Learned estimates of DFT results for materials that may not exist (not first-principles results).

Cu3SiTe (P2/c)
functional: ML-r²SCAN+rVV10
estimated electronic band gap: 0.00 eV

CsRbBe2As2 (Cm), Cs and Rb on each other's sites, charge: 0
functional: ML-r²SCAN+rVV10
energy cost of swapping two nearby atoms: 0.11 eV

ScPd/InGaP2 (001) Schottky contact
functional: ML-r2SCAN
interfacial energy: -0.30 J/m²

Ag2ZnBeB2S6 (C2/m)
functional: ML-r2SCAN
r2SCAN electronic dielectric constant: 5.55

Sn (100) bonded to ZrSiO4 (101)
functional: ML-r²SCAN+rVV10 with HSE06 band edges
Schottky barrier to the conduction band: 2.75 eV

Co3Pd2Sr (P6/mmm)
functional: ML-r2SCAN
estimated electronic band gap: 0.00 eV

Pd(111) on BaWO4(001) (scheelite structure)
functional: ML-r²SCAN+rVV10 with HSE06 band edges
Schottky barrier to the conduction band: 2.66 eV

GdLaO2 (0001) surface (R-3m)
functional: ML-r2SCAN
E_vac − E_F: 3.12 eV